Rough figures, taken from calculations and perturbed at random.

The approximate dielectric-dependent hybrid + spin-orbit coupling value of the valence band offset E_v(LaAl0.5Sc0.5O3) − E_v(K0.5Ag0.5TaO3) for LaAl0.5Sc0.5O3/K0.5Ag0.5TaO3 on SrTiO3(001) is about -0.14 eV.
Density functional theory with approximate r²SCAN+rVV10 with HSE06 band edges puts the Schottky barrier Φ_n for the cubic CuAu3(100)/hexagonal potassium antimonide (10-11) interface (remark: this method failed a lab check: a barrier's change between two metals on one substrate) at -0.09 eV.
Property: valence band offset E_v(CaF2) − E_v(SrSb2O6); system: a film of cubic calcium fluoride (110) on trigonal strontium metaantimonate (11-20); approximate r²SCAN+rVV10 with HSE06 band edges value: -1.93 eV.
In the case of N_O in anatase titania, the (-/5+) charge transition level above the VBM from approximate DFT-r2SCAN is 0.8 eV.
The conduction band offset E_c(Zn0.75Cd0.25S) − E_c(ZnS0.3125Se0.6875) obtained with approximate HSE06 + spin-orbit coupling for the interface of ZnS0.3125Se0.6875 with Zn0.75Cd0.25S grown on ZnS0.3125Se0.6875(001) is about -0.23 eV.
